Calculated results with some random noise added

At the approximate hybrid DFT (HSE06) level, interstitial tungsten (Wᵢ) diffusion in polar orthorhombic HfO₂ [Pca2₁, no. 29] (charge state +2) shows a migration barrier height along [1 0 0] of 3.55 eV.

At the approximate hybrid DFT (HSE06) level, Sn on Ga's site next to interstitial H in wurtzite GaN [P63mc] shows a binding energy E_b (positive if bound) for neutral defects of 1.48 eV.

According to approximate hybrid DFT (HSE06), aluminum-site titanium complexed with aluminum-site zirconium in sapphire (Al₂O₃) has a transition level ε(-2/-1) measured from the VBM of 8.03 eV.